Sr2Al4Zn2TeAs2S12 (Fdd2) / ML-r2SCAN meta-GGA / electron effective mass: 1.42 m_e